Ag2Br2OZn (Cmc21, orthorhombic); ML-r2SCAN+SOC; conduction-band spin splitting Δc: 0 meV
diantimony trisulfide (Sb2S3) (C2/c, monoclinic); ML-r2SCAN+rVV10; mean atomic volume: 27 Å³/atom
Br3C15Cl10O2V (P21, monoclinic); ML-r2SCAN+rVV10; calculated density: 2.4 g cm⁻³
Al4BaCoMnO16Sc (P1, triclinic); ML-DFT (r2SCAN); lower limit of lattice thermal conductivity: 1.7 W/(m·K)